| formula | symmetry | system | functional | surface energy σ [J/m^2] |
|---|---|---|---|---|
| La3YGa2SnPt3 | P3m1 | (01-11) surface | ML-r2SCAN | 1.00 |
| (NH3OH)3PO4 | R3c | (11-20) surface | ML-r2SCAN | 0.31 |
| cubic KPt4As12(100) surface | Im-3 | - | ML-r2SCAN | 0.53 |
| rhombohedral Bi2Sb2Se3(01-12) surface | R-3m | - | ML-r²SCAN+rVV10 | 0.49 |
| hexagonal Zr9Mn5B12S9(0001) surface | P-6m2 | - | ML-r2SCAN | 0.81 |
| cubic elemental nitrogen(110) surface | Fd-3m | - | ML-r2SCAN | 0.23 |
| orthorhombic SrScAuTe3(130) surface | Cmcm | - | ML-r²SCAN+rVV10 | 0.48 |
| Pu3Sn3O10 | C2/m | (010) surface | ML-r2SCAN | 0.62 |
| Mg2SiS4 | I-4 | (001) surface | ML-r²SCAN+rVV10 | 0.75 |
| tetragonal Ta2Cr(105) surface | I4/mmm | - | ML-r2SCAN | 2.83 |
| rhombohedral strontium carbodiimide(10-14) surface | R-3m | - | ML-r²SCAN+rVV10 | 0.55 |
| monoclinic Ba2C2At(111) surface | C2/c | - | ML-r2SCAN | 0.32 |
| cubic CoHfN3(111) surface | Pm-3m | - | ML-PBEsol | 0.59 |
| orthorhombic CaLa3Ir(100) surface | Pmma | - | ML-r2SCAN | 0.62 |
| rhombohedral SrZn4YGaO8(11-20) surface | R3m | - | ML-r2SCAN | 1.06 |
| monoclinic Rb2Cd2Si2O7(10-1) surface | C2/c | - | ML-r²SCAN+rVV10 | 0.70 |
| tetragonal Cr2FeRh9(103) surface | P4/mmm | - | ML-r2SCAN | 2.47 |
| orthorhombic Lu9Nb7Ge2O35(110) surface | Cmcm | - | ML-r2SCAN | 1.12 |
| tetragonal MnV2Sb4(001) surface | I41/amd | - | ML-r2SCAN | 0.67 |
| As | R-3m | (0001) surface | ML-r²SCAN+rVV10 | 0.25 |
| orthorhombic Zr3Mo2N8(201) surface | Cmce | - | ML-r2SCAN | 1.25 |
| orthorhombic Ba4TiSn3Se9O3(001) surface | P212121 | - | ML-r2SCAN | 0.35 |
| tetragonal MgAl2SnN4(110) surface | I-42m | - | ML-r2SCAN | 2.15 |
| monoclinic Ca3Fe2Ge4(010) surface | C2/m | - | ML-r2SCAN | 1.00 |